Surrogate-model predictions

| formula | symmetry | case | method | result |
|---|---|---|---|---|
| diamond cubic Si | - | Cl at an interstitial site neighboring Cr at an interstitial site | surrogate HSE | complex binding energy ((Clᵢ–Crᵢ) (q = 0) formed from Clᵢ (q = 0) + Crᵢ (q = 0), positive = bound) 1.07 eV |
| alpha-Ge | - | Mg-vacancy complex | ML-estimated HSE | complex binding energy (neutral pair from neutral constituents, positive = bound) 1.73 eV |
| α-GaN | - | Ga-site Al neighboring N-site Se | estimated HSE | complex binding energy (neutral pair from neutral constituents, positive = bound) -0.09 eV |
| alpha-SnO | - | Sn-site La neighboring Sn-site Li | estimated HSE | complex binding energy ((La_Sn–Li_Sn) (q = 0) formed from La_Sn (q = +1) + Li_Sn (q = -1), positive = bound) 0.49 eV |
| alpha-Al₂O₃ | R-3c | Al-site Be neighboring Al-site Zr | estimated HSE | complex binding energy ((Be_Al–Zr_Al) (q = +2) formed from Be_Al (q = +1) + Zr_Al (q = +1), positive = bound) 0.06 eV |
| Ca1 F2 | Fm-3m | Ca-site Ti neighboring H at an interstitial site | ML-predicted HSE | complex binding energy ((Ti_Ca–Hᵢ) (q = -1) formed from Ti_Ca (q = 0) + Hᵢ (q = -1), positive = bound) 0.57 eV |
| β-Ga2O3 | C2/m | Be on Ga's site next to interstitial K | surrogate HSE | complex binding energy (Fermi level at the host's own trapped hole's level, positive = bound) 0.23 eV |
| 4H-SiC | - | C-site Ge neighboring Mn at an interstitial site | estimated HSE | complex binding energy ((Ge_C–Mnᵢ) (q = +1) formed from Ge_C (q = 0) + Mnᵢ (q = +1), positive = bound) 0.36 eV |
| monoclinic HfO₂ | - | Hf-site B neighboring Hf-site Sc | surrogate HSE | complex binding energy (Fermi level at the host's own trapped hole's level, positive = bound) 0.79 eV |
| C-type Y₂O₃ | - | Y-site Ta neighboring Cl at an interstitial site | surrogate HSE | complex binding energy ((Ta_Y–Clᵢ) (q = +1) formed from Ta_Y (q = +2) + Clᵢ (q = -1), positive = bound) 0.95 eV |
| O4 Si1 Zr1 | I4₁/amd | Zr-site C neighboring Zr-site La | ML-HSE | complex binding energy ((C_Zr–La_Zr) (q = -5) formed from C_Zr (q = -4) + La_Zr (q = -1), positive = bound) -0.68 eV |
| low quartz (SiO₂) | - | Si-site Be neighboring Si-site Cu | ML-predicted HSE | complex binding energy ((Be_Si–Cu_Si) (q = -1) formed from Be_Si (q = 0) + Cu_Si (q = -1), positive = bound) 1.98 eV |